formula & space group & theory & double refraction \\
\hline
AgGaSn2Se6 & Cc & ML-HSEsol, of the electrons alone, at long wavelengths & 0.070 \\